Machine-learning estimates, not calculations

We ran estimated r2SCAN+rVV10 on Mo (110) on a rock salt-structured NaF (001) substrate (remark: this method failed a lab check: a work of adhesion's change between two substrates) and found that its separation work is 0.36 J m⁻². We ran estimated r2SCAN+rVV10 on R-3m LiCoO2(0001) on Immm Na2PtO2(011) and found that its ideal work of separation (W_sep) is 1.72 J m⁻².